A15 Nb$_{3}$Au (110)/cubic GaAs (110) interface / ML-r2SCAN+rVV10 (remark: this method failed a lab check) / work per unit area to separate the interface into two free surfaces: 3.11 J m-2
α-Pt$_{2}$Si (101)/tetragonal KN$_{3}$ (001) interface / ML-r2SCAN+rVV10 (remark: this method failed a lab check) / work per unit area to separate the interface into two free surfaces: 0.56 J m-2
cubic PtAl (110)/tetragonal TaTe$_{4}$ (100) interface / ML-r2SCAN+rVV10 (remark: this method failed a lab check) / work per unit area to separate the interface into two free surfaces: 1.15 J m-2
cubic AlAs (110)/orthorhombic Ag$_{3}$PS$_{4}$ (100) interface / ML-r2SCAN+rVV10 (remark: this method failed a lab check) / work per unit area to separate the interface into two free surfaces: 0.71 J m-2
hexagonal Ru (10$\bar{1}$0)/cubic RhSi (100) interface, lattice match 2 / ML-r2SCAN+rVV10 (remark: this method failed a lab check) / work per unit area to separate the interface into two free surfaces: 4.26 J m-2
Fm-3m LiI(110) on Cmc21 SrBi2Ta2O9(100) / ML-r2SCAN+rVV10 (remark: this method failed a lab check) / work per unit area to separate the interface into two free surfaces: 0.82 J m-2
body-centered tetragonal In (101)/kesterite Cu$_{2}$ZnSnS$_{4}$ (100) interface / ML-r2SCAN+rVV10 (remark: this method failed a lab check) / work per unit area to separate the interface into two free surfaces: 0.99 J m-2
hexagonal In$_{2}$Se$_{3}$ (10$\bar{1}$0)/hexagonal Hf$_{3}$Al$_{3}$C$_{5}$ (0001) interface / ML-r2SCAN+rVV10 (remark: this method failed a lab check) / work per unit area to separate the interface into two free surfaces: 1.90 J m-2